Estimates, from a fitted model

compound | ML-estimated Young modulus [GPa]
Ta3Ge2: 262
CuSbSeO: 79
Sc2Er3: 71
Pt1.9Si2.1O0.86: 176
Zn20Fe2Ce: 129
Pr4Tl12Cr: 54
Ag2Ga0.25Si0.75Se3: 36.6
CuMgGd4: 52
GaFe2B2: 250
Ce0.98Dy0.02B5.86: 278
MoFeNb: 246
Ni0.63Fe0.37: 206
Pb6Bi5: 31.5
Fe4Al4Zr4Ca2Si11: 220
Er2Yb2Lu2Ge6O21: 168
Yb0.99Nd0.01: 23.5
MgEuGe: 81
Lu4Ca3O9: 171
C0.97Br0.03: 218
Mo0.3Ti2.7Al1.1C1.8: 291
Hf4KN4O: 275
Ge23Ag4: 74
Ti0.39Ta0.58V0.03C0.97N0.03: 517
Hf9RbHN5O4: 267
CoYBAs: 186
Ti0.6V0.4C: 475
AgGe: 76
Mn3Cr0.9B0.1O5: 149
Zr2MgO5: 212
SiC0.956Ru0.061B0.015: 374
FeMnO3: 189
Cd3Te2: 38.4